ML estimates (not calculations)

Formula	Space group	Theory	Reflectivity at the dip wavelength [%]
orthorhombic SrGa3In2 intermetallic	Imma	ML-r2SCAN	71
V2Ni4As9S13	P4mm	ML-r2SCAN	35
tetragonal Mg2ZnIn intermetallic	P4/mmm	ML-r2SCAN	73
Y2Ni3Zn2	R-3m	ML-r2SCAN	47